None of the values below was calculated or measured; each is a machine-learned estimate of what the named method would yield. Some random noise has been added.

Within estimated hybrid DFT (HSE06), the binding energy E_b for neutral defects (positive if bound) for the Cr_Si–Ni_Si pair in zinc-blende Si0.5Ge0.5 (alloy in an ordered configuration) comes to about 0.5 eV.
Based on estimated DFT (r2SCAN), the relaxed interfacial work of separation for the Cr(110)/NiGe(011) junction incorporating fluorine at 0.75 monolayer coverage (remark: not checked against measurements) is estimated at 0.09 J m-2.
Method: estimated r²SCAN+rVV10; property: relaxed separation energy per unit area; structure: Ir(111) in contact with α-silicon nitride-type Si<sub>3</sub>N<sub>4</sub>(0001) across an interface containing 7.7e14 hydrogen atoms per square centimetre (remark: this method failed its lab check); value: 1.1 J m-2.
What does estimated hybrid DFT (HSE06) give for the E_bind for neutral defects (> 0 is attractive) of a substitutional silver impurity adjacent to a tantalum interstitial defect in α-Ge? 1.9 eV.
